TiAl3 on Ge(001) by ML-r2SCAN meta-GGA → interface energy 1.02 J/m²
Mg<sub>2</sub>Cu/AlGaSb<sub>2</sub>(110) contact by ML-r2SCAN meta-GGA → interface energy 0.34 J/m²